ML-r2SCAN+rVV10 gives Mo₈As₁₆S₉ (0001) (space group R32, No. 155) (from the bulk band edges) an electron affinity of 4.53 eV.
ML-HSE06 gives the (001) surface of Y2SiO4(CN2) (space group P-1) (from the bulk band edges) an electron affinity of 1.37 eV.
ML-HSE06 predicts that the (010) surface of Nb2AsS10 (space group P21212) (from the bulk band edges) has an electron affinity of 4.15 eV.
ML-r²SCAN gives NaMoPO₄ (0001) (space group R3, No. 146) (from the bulk band edges) an electron affinity of 1.15 eV.
ML-HSE06 predicts that the (310) surface of ScSe2 (space group C2/m) (from the bulk band edges) has an electron affinity of 4.94 eV.
ML-HSE06 predicts that BeZn₂Te₃ (1 0 1) (space group Cc, No. 9) (from the bulk band edges) has an electron affinity of 2.83 eV.
ML-r²SCAN predicts that the (010) surface of InSbO4 (space group P2/c) (from the bulk band edges) has an electron affinity of 5.76 eV.
ML-r²SCAN gives BeV₂Si₂₁O₄₈ (3 0 -1) (space group C2, No. 5) (from the bulk band edges) an electron affinity of 5.21 eV.
ML-r2SCAN+U gives the (110) surface of V3O3Cl2F (space group I4/m) (from the bulk band edges) an electron affinity of 4.92 eV.
ML-r²SCAN gives Mg₂InTaN₄ (1 0 2) (space group I-42m, No. 121) (from the bulk band edges) an electron affinity of 2.50 eV.
ML-r2SCAN+U predicts that fresnoite-type K₂V₃O₈ (1 0 0) (from the bulk band edges) has an electron affinity of 3.66 eV.
ML-HSE06 gives CdMgTe₂ (1 1 -1) (space group Cm, No. 8) (from the bulk band edges) an electron affinity of 3.61 eV.
ML-HSE06 predicts that Sr₃ZrO₉ (1 1 1) (space group F-43m, No. 216) (from the bulk band edges) has an electron affinity of 0.50 eV.
ML-r²SCAN predicts that HoSnF₇ (0 1 1) (space group P2₁, No. 4) (from the bulk band edges) (remark: 4f levels left out) has an electron affinity of 4.82 eV.
ML-r2SCAN+rVV10 predicts that the (201) surface of Ca3BP3 (space group Cmce) (from the bulk band edges) has an electron affinity of 2.81 eV.
ML-HSE06 predicts that AgAlSnSe₄ (1 1 0) (space group I-4, No. 82) (from the bulk band edges) has an electron affinity of 4.66 eV.
ML-r2SCAN+U predicts that FeSc₂SnO₆ (1 -1 0) (space group P1, No. 1) (from the bulk band edges) has an electron affinity of 2.92 eV.
ML-r2SCAN+rVV10 predicts that MgCd₂Se₃ (0 1 0) (space group Imm2, No. 44) (from the bulk band edges) has an electron affinity of 4.57 eV.
ML-r²SCAN gives Zn₃Te₂S (1 1 0) (space group Cc, No. 9) (from the bulk band edges) an electron affinity of 3.63 eV.
ML-r²SCAN predicts that Ho₂CuGe₄O₁₂ (1 1 -1) (space group P1, No. 1) (from the bulk band edges) (remark: 4f levels left out) has an electron affinity of 5.04 eV.
ML-r²SCAN gives TbIrO₃ (0 0 1) (space group Pnma, No. 62) (from the bulk band edges) (remark: 4f levels left out) an electron affinity of 3.31 eV.
ML-r²SCAN gives PaRuSiP₇ (10-12) (space group P-3, No. 147) (from the bulk band edges) an electron affinity of 4.48 eV.
ML-r²SCAN predicts that LuNb₃O₉ (0 1 0) (space group P2₁/c, No. 14) (from the bulk band edges) has an electron affinity of 4.61 eV.
ML-r2SCAN+U predicts that BaNi₃V₂O₈(OK)₂ (01-12) (space group R-3m, No. 166) (from the bulk band edges) has an electron affinity of 2.01 eV.